Estimates, from a fitted model

For each compound: ML-estimated melting temperature [kelvins]; ML-estimated θ_D [kelvin]; ML-estimated bulk modulus [GPa]; ML-estimated formation enthalpy [eV/atom]; ML-estimated rigidity modulus [gigapascals]
InAl: 584 199 54 0.02 12.9
Ir2Eu: 2123 216 174 -0.58 67
BaTbCl5: 1009 218 33.9 -2.78 15.5
Tl2SiGd2Se6: 1231 167 34.5 -1.25 16.6
Ga0.15Cu2Ge0.85Se3: 1002 243 49.7 -0.32 22.3
MgCa2: 969 292 24.3 -0.10 13.9
Ni(TcO4)2: 1008 326 36.6 -1.43 23.8
Sr2Ba4Cl3F9: 1340 281 52 -3.91 25.2
Zn3LaK9Cl18: 824 203 18.0 -2.12 8.6
As2BiCuSe6: 766 175 33.3 -0.19 14.0
FeV2: 1851 531 201 -0.12 96
Cs3PrBr6: 1035 115 13.2 -2.18 6.0
Cr3Bi2OTe: 1164 184 56 -0.53 25.2
sulfur tetrachloride: 254 151 7.4 -0.30 4.17
ZnNa2F4: 1001 383 52 -2.88 23.5
YInI6: 777 118 12.7 -1.08 7.5
Be3As2: 1766 495 83 -0.28 55
Cl4FeLi2: 755 285 29.0 -1.72 13.7
Hf2Mn (I4/mmm): 1732 247 117 -0.14 45.0
Tl9SbPb2Se8: 755 114 23.3 -0.38 9.8
AlH9C3: 304 328 8.4 -0.14 6.0
cesium hexabromoselenate: 899 125 14.1 -1.08 7.1
Sn9Ru8Ho26: 1521 211 73 -0.67 36.9
GaInMnSe4: 1229 211 37.7 -0.74 18.1